A fitted model's guesses for possibly hypothetical materials.

Formula & Space group & Functional & Plasma frequency ω_p [eV] \\
\hline
Ni12AlGe3 & P4/mmm & ML-r2SCAN meta-GGA & 1.90 \\
CaMn3V4O12 & Im-3 & ML-r2SCAN+U & 1.52 \\
Y2ZrInC & P4/mmm & ML-r2SCAN meta-GGA & 2.98 \\
In8Sn3 & Fmmm & ML-r2SCAN meta-GGA & 8.32 \\
Y6RhIn2 & P42/m & ML-r2SCAN meta-GGA & 1.76 \\
Sn3GeTe9P4S3 & R3m & ML-r2SCAN+rVV10 & 0.72 \\
BaGa11Ag2Ru2O12 & P-1 & ML-r2SCAN meta-GGA & 1.38 \\
ZrRu2B2 & Fddd & ML-r2SCAN meta-GGA & 2.45 \\
Sc6Ru2Al & Immm & ML-r2SCAN meta-GGA & 1.63 \\
CaLaNb6Al9In9 & P1 & ML-r2SCAN meta-GGA & 2.12 \\
La4Ni4As7PIr4 & Pm & ML-r2SCAN meta-GGA & 2.78 \\
Hf6CoBa & I4/mmm & ML-r2SCAN meta-GGA & 2.74 \\
PbRhTe & P21/c & ML-r2SCAN meta-GGA & 1.06 \\
ScPtPd & P-1 & ML-r2SCAN meta-GGA & 3.90 \\
V5MoRh2 & Amm2 & ML-r2SCAN meta-GGA & 3.66 \\
La3SnNi & Cmmm & ML-r2SCAN+rVV10 & 2.29 \\
Ni9Ge2Br2 & I-4m2 & ML-r2SCAN meta-GGA & 2.47 \\
Pt7Ge & Fm-3m & ML-r2SCAN meta-GGA & 4.15 \\
ZrFe4Ag & F-43m & ML-r2SCAN meta-GGA & 3.26 \\
Ba2YTi3O8 & P4/mmm & ML-r2SCAN+U & 1.86 \\
SrRuAl4Si2 & P4/mmm & ML-r2SCAN meta-GGA & 3.68 \\
La16FeCoIr4Pt2 & C2 & ML-r2SCAN meta-GGA & 1.78 \\
Ag2Rh3Ge & P-3m1 & ML-r2SCAN meta-GGA & 5.35 \\
Ca2Sc3In2Ge4C3 & P3 & ML-r2SCAN meta-GGA & 3.35 \\